A fitted model's guesses for possibly hypothetical materials.

According to ML-r2SCAN, Ti2C in R-3m has a D(EF) of 0.6 per eV per atom. At the ML-r²SCAN+rVV10 level, chalcopyrite-ordered Ga2SbAs (T = 300 K) shows an isochoric heat capacity per unit volume of 1.5 MJ/(m³ K).